# Predictions of a model fitted to DFT for real and hypothetical materials (not first-principles results)

When an isolated Mo impurity in Nb (columbium) is calculated with ML-DFT-r2SCAN, the ΔH_sol (elemental solute reference) is -0.3 eV.

We ran ML-DFT-r2SCAN on an isolated Zr impurity in Hf (hafnium metal) (space group P63/mmc) and found that its ΔH_sol (elemental solute reference) is 0.1 eV.